Ti₂SnO₅ (No. 11) | ML-hybrid DFT (HSE06) | electronic dielectric constant: 5.02
YSc (Cm) | ML-DFT (r2SCAN) | estimated VBM–CBM gap: 0.00 eV
MgCd₂O₃ (No. 9), Cd and Mg on each other's sites, charge: 0 | ML-DFT (r2SCAN) | close anti-site pair energy: 0.10 eV
CuAl2 on Si(111), with segregated Sn | ML-DFT (r2SCAN) | γ_int: 0.92 J/m²